Predictions of a model fitted to DFT for known or invented materials (not calculations):

dimolybdenum boride contact to germanium (111) by ML-r2SCAN with HSE06 band edges (remark: this method failed a lab check) => electron Schottky barrier 0.58 eV
ScZn$_{12}$ contact to gallium arsenide (110) by ML-r2SCAN with HSE06 band edges (remark: this method failed a lab check) => electron Schottky barrier 0.51 eV
IrSn$_2$ contact to O-terminated diamond (110) by ML-r2SCAN with HSE06 band edges (remark: this method failed a lab check) => electron Schottky barrier 3.70 eV
HfSn contact to SiGe (001) by ML-r2SCAN with HSE06 band edges (remark: this method failed a lab check) => electron Schottky barrier 0.53 eV
pentatungsten trisilicide contact to AlGaN$_2$ (000$\bar{1}$) by ML-r2SCAN with HSE06 band edges (remark: this method failed a lab check) => electron Schottky barrier 1.09 eV
Pd2B on AlN(000-1) by ML-r2SCAN with HSE06 band edges (remark: this method failed a lab check) => electron Schottky barrier 2.34 eV
nickel contact to 3C-SiC (001) by ML-r2SCAN with HSE06 band edges (remark: this method failed a lab check) => electron Schottky barrier 0.70 eV
yttrium dicarbide contact to silicon (111), with interfacial Ga by ML-r2SCAN with HSE06 band edges (remark: this method failed a lab check) => electron Schottky barrier 0.53 eV